All values below are estimates from a machine-learned model of what the named method would give, not calculations or measurements. Some random noise has been added.

Method: ML-predicted HSE06 hybrid DFT; property: pairing energy (neutral pair from neutral constituents, energy cost of separating the pair); structure: the Ni_Ge–Ta_Ge center in zinc-blende GeSi (an ordered alloy); value: about 1.60 eV.
Applied to arsenic occupying one Se site with the chromium adatom as its nearest neighbour in 1L MoSe₂, ML-predicted HSE06 hybrid DFT gives the defect binding energy (pair and separate parts all uncharged, positive means bound) as 1.4 eV.
Question: For interstitial scandium sitting between the HfGe film and the Si(110) surface (remark: an idealized interface), what is the segregation energy per atom (most stable interface position minus a position inside the semiconductor) in ML-predicted r2SCAN meta-GGA? Answer: -3.33 eV.
ML-predicted HSE06 hybrid DFT | a vacancy whose nearest neighbours include one Sb and two B in α-germanium | total neutral-cluster binding energy | about 1.95 eV
Modelling NiSi(011) (MnP structure) covered first with nitrogen at a dose of 7.6e14 cm^-2 and then with Cu(001) (remark: not checked against measurements) with ML-predicted r2SCAN meta-GGA, one finds that the relaxed separation work (lower of the values for leaving the impurity on the film or on the substrate) is 1.8 J m⁻².
Question: For boron at an interstitial site paired with ruthenium at an interstitial site (B(i)–Ru(i)) in diamond-cubic germanium (Fd-3m), what is the binding energy (positive if they attract) (between neutral defects) in ML-predicted HSE06 hybrid DFT? Answer: 2.3 eV.
We report the ML-predicted r2SCAN meta-GGA interfacial dopant segregation energy for phosphorus at a site normally held by Ge located at the Ge(110)/Ni₃Ge (Cu3Au type) boundary (remark: an idealized interface) as -1.1 eV.
[ML-predicted r2SCAN meta-GGA] The relaxed film-substrate work of separation for Cu(111) in contact with B-terminated MgB₂(101̄4) (aluminium diboride structure) across an interface containing chlorine impurities at 6.8e14 cm⁻² (remark: not checked against measurements) is 0.37 J m⁻².
